CaCrO₈P₂Sr (No. 2) / ML-HSE06 hybrid DFT / static dielectric constant κ: 9.1
Ba₃Se₂Si₂ (No. 11) / ML-r2SCAN meta-GGA / static dielectric constant κ: 13.3
Ca₃Sb₂ (No. 8) / ML-r2SCAN and r2SCAN+rVV10 / static dielectric constant κ: 16.8
Ca₅O₁₄Se₃ (No. 15) / ML-r2SCAN meta-GGA / static dielectric constant κ: 14.6
TiTa2O7 (P21/c) / ML-r2SCAN and r2SCAN+rVV10 / static dielectric constant κ: 56.9
Ba₂F₂O₉Si₄ (No. 25) / ML-r2SCAN meta-GGA / static dielectric constant κ: 7.4
CaF₁₀Fe₂ (No. 7) / ML-r2SCAN+U and HSE06 / static dielectric constant κ: 6.17
ScInO3 (R-3) / ML-r2SCAN meta-GGA / static dielectric constant κ: 15.0
F₂NiO₂Ti (No. 5) / ML-r2SCANh / static dielectric constant κ: 14.9
AgBaFPo (No. 129) / ML-r2SCAN and r2SCAN+rVV10 / static dielectric constant κ: 14.5
BFe₃O₆S₂ (No. 15) / ML-r2SCAN meta-GGA / static dielectric constant κ: 10.3
CaCu₅O₆ (No. 131) / ML-r2SCAN+U and HSE06 / static dielectric constant κ: 10.6
BaHSe₂Y (No. 123) / ML-r2SCAN and r2SCAN+rVV10 / static dielectric constant κ: 22.2
Sr2GaRu2VO10 (P1) / ML-r2SCAN meta-GGA / static dielectric constant κ: 20.2
AlIr₃NO₁₂Ti₃ (No. 146) / ML-r2SCAN meta-GGA / static dielectric constant κ: 28.1
Al₂MgP₄Si (No. 7) / ML-r2SCAN meta-GGA / static dielectric constant κ: 9.8
Mn₂O₄Zr (No. 91) / ML-r2SCAN+U / static dielectric constant κ: 15.5
Sr3ZrO5 (P4/ncc) / ML-r2SCAN meta-GGA / static dielectric constant κ: 16.0
AcAs₂ErO₂Zn₂ (No. 160) / ML-r2SCAN meta-GGA / static dielectric constant κ: 20.6
K3IO5 (Cmcm) / ML-r2SCAN meta-GGA / static dielectric constant κ: 7.7
S₃Zn (No. 13) / ML-HSEsol / static dielectric constant κ: 7.2
Ca4P6N12S (I-43m) / ML-r2SCAN meta-GGA / static dielectric constant κ: 11.0
Ac₃Ba₄BiSe₁₀ (No. 14) / ML-r2SCAN meta-GGA / static dielectric constant κ: 19.3
AlBa₂LiS₄ (No. 11) / ML-r2SCAN meta-GGA / static dielectric constant κ: 13.7